| Compound | Symmetry | Theory | Result |
|---|---|---|---|
| rhombohedral ordered CdTe₀.₇₅Se₀.₂₅(0001) slab | R3m, No. 160 | ML-r2SCAN+rVV10 | surface energy 0.44 J/m² |
| monoclinic ScNi₃P₂ | C2/m, No. 12 | ML-r²SCAN | predicted energy band gap 0.00 eV |